ML-HSE06 hybrid DFT gives W on the Zr site (WZr) in Zr2WO4(AsO4)2 (Pbcn, no. 60) (remark: further charges may be stable) a charge-state transition level (0/1-) referenced to the VBM of 4.34 eV.

ML-r2SCAN meta-GGA gives N replacing O (N_O) in V2SiO4 (Cmmm, no. 65) (remark: further charges may be stable) a charge-state transition level (0/1-) referenced to the VBM of 1.09 eV.

ML-r²SCAN with HSE06 band edges predicts that K replacing Ba (KBa) in BaSi(PO4)2 (C2/m, no. 12) (remark: further charges may be stable) has a charge-state transition level (0/1-) referenced to the VBM of 1.26 eV.

ML-DD-RSH-CAM gives Zn replacing Sb (ZnSb) in diantimony triselenide (C2/m, no. 12) (remark: further charges may be stable) a charge-state transition level (0/1-) referenced to the VBM of 0.00 eV.

ML-r²SCAN with HSE06 band edges predicts that N replacing Se (NSe) in MgTi2Se2(PSe4)2 (P21/c, no. 14) (remark: further charges may be stable) has a charge-state transition level (0/1-) referenced to the VBM of 0.42 eV.

ML-r²SCAN with HSE06 band edges gives N replacing O (NO) in SrTe3O8 (P42/m, no. 84) (remark: further charges may be stable) a charge-state transition level (0/1-) referenced to the VBM of 1.31 eV.

ML-HSE06 hybrid DFT predicts that F replacing O (FO) in Ti2ON2 (Cmc21, no. 36) (remark: further charges may be stable) has a charge-state transition level (0/1-) referenced to the VBM of 2.73 eV.

ML-HSE06 hybrid DFT gives Ni replacing vanadium (Ni_V) in zinc pyrovanadate (C2/c, no. 15) (remark: further charges may be stable) a charge-state transition level (0/1-) referenced to the VBM of 1.65 eV.

ML-r²SCAN with HSE06 band edges predicts that N replacing O (NO) in lanthanum aluminium oxide (P21212, no. 18) (remark: further charges may be stable) has a charge-state transition level (0/1-) referenced to the VBM of 2.03 eV.

ML-r²SCAN+rVV10 with HSE06 band edges predicts that Li replacing Hg (LiHg) in mercury(II) sulfide (F-43m, no. 216) (remark: further charges may be stable) has a charge-state transition level (0/1-) referenced to the VBM of 0.04 eV.

ML-HSE06 hybrid DFT gives Ti on S's site in CdZn4Se4S (Imm2) (remark: further charges may be stable) a charge-state transition level (0/1-) referenced to the VBM of 1.90 eV.

ML-r²SCAN with HSE06 band edges predicts that Cl replacing O (ClO) in CaCo2O4 (Pnma, no. 62) (remark: further charges may be stable) has a charge-state transition level (0/1-) referenced to the VBM of 3.36 eV.